compound, space group, theory, r2SCAN band gap before spin-orbit correction [eV]
Sr4Al6O12Se, I-43m, ML-r2SCAN, 3.54